compound  symmetry  system  method  remark  ionization potential [eV]
La₂Y₃Lu₆Sc₉Se₃₀(110)  C2  -  ML-DFT-r2SCAN  -  5.84
BeInAs₂Se₆(0001)  P3̄1c  -  ML-r2SCAN+rVV10  -  5.92
Li₄CrAsO₆(100)  C2  -  ML-r2SCAN+U+rVV10  -  4.41
BaLuCuS₃(112)  Cmcm  -  ML-DFT-r2SCAN  -  4.13
CaAlGeH(112)  P4/nmm  -  ML-DFT-r2SCAN  -  3.88
La2CrO6  Pmn21  (210) surface  ML-DFT-r2SCAN  -  6.50
Y₂SiO₄Se(001)  Pbcm  -  ML-DFT-r2SCAN  -  5.60
CaCuPdF₆(100)  P4₂nm  -  ML-DFT-r2SCAN  -  7.01
barium diuranate(105)  I4/mmm  -  ML-r2SCAN+U  -  6.55
ZnAlNOF₆(101)  Pnma  -  ML-r2SCAN+rVV10  -  7.77
AgO₂N₃(110)  Cmcm  -  ML-r2SCAN+rVV10  -  5.82
LaTcO₄F₂(100)  P2₁/c  -  ML-r2SCAN+rVV10  -  8.82
lanthanum oxytelluride(110)  I4̄2d  -  ML-DFT-r2SCAN  -  4.04
CaMgP2O7  P1  (1-10) surface  ML-DFT-r2SCAN  -  7.24
CdTiAs₂(102)  I4̄2d  -  ML-r2SCAN+rVV10  -  5.13
Na₂Ra₃Sr₅B₆N₁₂(011̄2)  R3̄m  -  ML-DFT-r2SCAN  -  2.52
ScInO3  P-1  (001) surface  ML-r2SCAN+rVV10  -  6.38
BeGeP₂(110)  I4̄2d  -  ML-DFT-r2SCAN  -  5.65
Li₃Tb₃Ag₂TeC₆O₂₀(145̄0)  R3̄  -  ML-r2SCAN+rVV10  4f levels left out  5.47
SnGe₁₅Si₈(001)  P4̄2m  -  ML-DFT-r2SCAN  -  4.86
Mg₃CaTi₄O₁₂(011̄2)  R3̄  -  ML-DFT-r2SCAN  -  6.54
Ra2VIrO6  R-3m  (10-11) surface  ML-DFT-r2SCAN  -  2.76
Al₄TiO₈(101̄1)  R3̄m  -  ML-DFT-r2SCAN  -  7.61
Ca2TaO5  Pnma  (112) surface  ML-DFT-r2SCAN  -  6.14